Estimates for ideal, clean interfaces

[surrogate r²SCAN+rVV10] CaPtF6(01-12)/CaCO3(10-11) interface: work of separation = 0.63 J/m²
[surrogate r²SCAN+rVV10] P4/mmm TiAlN2(001) [rock salt (100)] on P4/mmm Sr2Nb5O9(001): work of separation = 3.07 J/m²
[surrogate r²SCAN+rVV10] ScPt3(100)/bcc W(100) interface: work of separation = 5.18 J/m²
[surrogate r²SCAN+rVV10] Pnma GdScO3(001) on Fd-3m Ge(100): work of separation = 1.22 J/m²
[surrogate r²SCAN+rVV10] RuSi(110)–Sr(001) interface (remark: this method has passed no lab check, and failed one on pairs that react): work of separation = 1.77 J/m²
[surrogate r²SCAN+rVV10] Be(0001)/FeSn(0001) interface: work of separation = 3.58 J/m²
[surrogate r²SCAN+rVV10] HgCdTe2(100) [zincblende (110)]/MgF2(110) interface: work of separation = 0.52 J/m²
[surrogate r²SCAN+rVV10] TiSe2(0001)/FeAs2(101) interface (remark: this method failed a lab check: work of separation): work of separation = 0.8 J/m²